Machine-learning estimates, not calculations

Compound & Space group & Case & Functional & Result \\
\hline
Cu2O & Pn-3m & titanium migration by the interstitial mechanism, cuprite, charge +3 & estimated r2SCAN & migration barrier 0.77 eV \\
HfO2 & P21/c & C(O) diffusing via V(O) in charge state +2, monoclinic & ML-predicted HSE06 & migration energy 2.45 eV \\
ZnSe & - & Pd atom at an interstitial site in the 0 charge state, zinc-blende & surrogate r2SCAN & migration enthalpy 0.48 eV \\
TiO2 & - & Ni on Ti moving with a neighbouring V_Ti [+2], rutile & ML-predicted r2SCAN & kinetic barrier to long-range diffusion 1.96 eV \\
GaSb & F-43m & -1 state of Ge_Ga + V_Ga complex, zinc-blende & surrogate r2SCAN & migration energy 1.66 eV \\
ZrO2 & - & interstitial Sn atoms [+2], monoclinic & ML-predicted r2SCAN & migration enthalpy 2.46 eV \\
fluorite-type CaF₂ & - & interstitial vanadium diffusion, singly positive & ML-HSE06 & migration barrier 1.7 eV \\
Si & Fd-3m & B_Si–V_Si complex in the -2 charge state, diamond-cubic & ML-HSE06 & migration barrier 2.19 eV \\